Learned estimates of DFT results for materials that may not exist (not first-principles results).

## Os (0001) on top of Mo-ended Mo3Si (001)
ML-r²SCAN+rVV10 results
remark: this method failed a lab check
work of separation: 4.6 J m⁻²

## orthorhombic ScZr2Al3 (Imma), (001) slab
ML-RPBE results
RPBE adsorption energy of CO: -1.9 eV

## Sc0.6Mg0.4O1.3/AlGaAs2 heterojunction
ML-r²SCAN with hybrid band edges results
remark: a learned potential made the glass; this method failed a lab check
conduction band discontinuity (Sc0.6Mg0.4O1.3 relative to AlGaAs2): 1.3 eV

## TiAsSe (Immm), (001) surface
ML-DFT (r2SCAN) results
E_vac − E_F: 5.2 eV

## cubic ScTiN2 (Fd-3m), neutral vacant nitrogen site (Va_N), N-rich
ML-DFT (r2SCAN) results
defect formation enthalpy ΔH_f: 3.9 eV

## amorphous SiO2/HfO2 with a mixed-oxide dipole layer (50% Ba, 50% Ta)
ML-DFT (r2SCAN) results
remark: a learned potential made the glass; this method failed a lab check; the HfO2 is largely crystalline
shift in threshold voltage: -0.78 V

## Hf (10-10) (P6_3/mmc)/BaSb2O6 (10-11) (P-31m)
ML-r²SCAN+rVV10 with HSE06 band edges results
remark: this method failed a lab check
n-type Schottky barrier: 0.3 eV

## RhTe2–1L MoS2 interface
ML-r²SCAN+rVV10 results
energy per unit area to separate the interface into unrelaxed slabs: 0.3 J m⁻²

## WB/ZnO (10-10) Schottky contact
ML-r²SCAN with HSE06 band edges results
remark: this method failed a lab check
n-type Schottky barrier: 0.0 eV

## ScZnAs (F-43m)
ML-DFT (r2SCAN) results
formation energy from the elements: -0.7 eV atom⁻¹

## trigonal ordered CdTe0.8Se0.2 (P3m1)
ML-DFT (r2SCAN) results
bulk modulus B_0: 42 GPa

## cubic H6Al6N (Fd-3m)
ML-DFT (r2SCAN) results
shear modulus G: 27 GPa

## a-Te-As-Sb (23 at.% As and 14 at.% Sb, balance Te)
ML-r²SCAN+rVV10 results
remark: a learned potential made the glass
mass density: 5.6 g/cm3

## trigonal ordered Cs0.5K1.5RbAs (P3m1)
ML-r²SCAN+rVV10 results
hole effective mass: 3.2 m_0

## orthorhombic La3BiTe6 (Pnnm)
ML-r²SCAN+rVV10, averaged at 300 K results
⟨m_h*⟩: 0.5 m_0

## BiOCl (001) (P4/nmm)/Cu2GeSe3 (010) (Cc) heterointerface, lattice match 2
ML-r²SCAN+rVV10 with HSE06 band edges results
hole barrier from BiOCl into Cu2GeSe3: -2.9 eV

## Y6Bi2TeSe3 (C2/m)
ML-hybrid DFT (HSE06) results
estimated band gap: 0.0 eV

## orthorhombic Ba2Co(SeO3)2N2 (Pnnm)
ML-r²SCAN+U and HSE06 results
static relative permittivity: 9

## tetragonal CaAl2GeO6 (P4bm)
ML-DFT (r2SCAN) results
high-frequency dielectric constant ε_∞ (r2SCAN): 3.3

## Os (0001) on top of SrF2 (111)
ML-r²SCAN+rVV10 results
remark: this method failed a lab check
work of separation: 0.6 J m⁻²

## Ho0.8Ta0.2O1.7/4H-SiC heterojunction
ML-r²SCAN with hybrid band edges results
remark: a learned potential made the glass; this method failed a lab check; 4f levels left out
conduction band discontinuity (Ho0.8Ta0.2O1.7 relative to 4H-SiC): 0.2 eV

## monoclinic Y2ZrPt2 (Cm)
ML-DFT (r2SCAN) results
remark: without LO-TO splitting
highest Γ-point phonon frequency: 190 1/cm

## monoclinic La3Fe2Ti3 (C2/m)
ML-DFT (r2SCAN) results
unscreened plasma frequency: 2.3 eV

## ScCrO3 (P213)
ML-r²SCAN+U results
formation energy from the elements: -3.1 eV atom⁻¹